Learned estimates of DFT results for real and hypothetical materials (not calculations)

We ran ML-r2SCAN on Cd<sub>5</sub>Fe<sub>5</sub>Mg<sub>2</sub> [C2/m] and found that its ρ(300 K) is 19 micro-ohm cm.
We ran ML-r2SCAN on Pb<sub>4</sub>CaTe<sub>5</sub> [P-1] and found that its predicted band gap is 1.4 eV.